Neural-network predictions for materials that may not exist (not first-principles results)

Crystal, Symmetry, Case, Functional, Remark, Result
Ga2GeO8SiSr, C2/c, -, ML-HSE06 hybrid DFT, -, predicted band gap 5.3 eV
magnesium zirconium tin oxide Mg2ZrSnO6, R3, at a temperature of 300 K, ML-r2SCAN meta-GGA, -, isotopically pure lattice thermal conductivity 10 W/(m K)
Ba8ZnIn2 intermetallic, C2/m, -, ML-r2SCAN meta-GGA, -, resistivity at 300 K 195 μΩ cm
"largely disordered BaMo on amorphous alumina, with 2 interfacial O atoms per nm²", -, -, ML-r2SCAN meta-GGA, a learned potential made the glass; this method failed a lab check, effective work function 3.0 eV
strontium titanium oxide SrTi4O9, Pmmn, (001) facet, ML-r2SCAN meta-GGA, -, ionization potential 7.1 eV
PdCu/silicon(001) stack, -, -, ML-r2SCAN with HSE06 band edges, this method failed a lab check, electron barrier 0.6 eV
B9Cr15Ge21Ir32, Fm-3m, -, ML-r2SCAN meta-GGA, -, plasma frequency 1.8 eV
Ba6I6N8Zn, P1, -, ML-r2SCAN+rVV10, -, electron effective mass 2.4 m_e